At the ML-r2SCAN+rVV10 level, Ta2O5–Al2O3–WO3 glass (69.4 mol% Ta2O5, 10.8 mol% Al2O3, 19.8 mol% WO3) (remark: a learned potential made the glass) shows a Young's modulus of 80 GPa.
At the ML-PBEsol level, the (112) facet of intermetallic ThSn2 in I41/amd shows a work function of 3.9 eV.
At the ML-HSE06 level, the (001) facet of Ruddlesden-Popper Sr2MnO4 (from the bulk band edges) shows an ionization energy of 4.6 eV.
At the ML-HSE06 level, the (201) facet of barium neodymium magnesium oxide BaNd2MgO5 in P4/mbm (from the bulk band edges) (remark: 4f levels left out) shows an ionization energy of 5.4 eV.
According to ML-r2SCAN, Sb2MoAs2W in R3 has a bulk modulus of 122 GPa.
At the ML-r2SCAN level, (HfO2)0.75(Sc2O3)0.138(Bi2O3)0.113 glass (remark: a learned potential made the glass) shows a static dielectric constant of 21.
At the ML-r2SCAN level, (ZnO)0.596(In2O3)0.278(Ga2O3)0.046(SnO2)0.079 glass (remark: a learned potential made the glass) shows a static dielectric constant of 15.
At the ML-r2SCAN level, La3Si2O8F in C2/c (at 300 K) shows an isotopically pure lattice thermal conductivity of 1.8 W/(m K).
According to ML-PBEsol + SOC, the hafnium aluminum nitride Hf6Al2N in Fm-3m has a phonon-limited resistivity at 300 K of 221 μΩ cm.
According to ML-r2SCAN+rVV10, the Ru (11-20)/monolayer arsenene contact has a unrelaxed work of separation of 4.7 J/m².
At the ML-r2SCAN and r2SCAN+rVV10 level, TaAg3Bi6S9O4 in P-43m shows an electronic permittivity of 10.
According to ML-r2SCAN, Tl2InTaS5 in I4/m has a predicted band gap of 1.1 eV.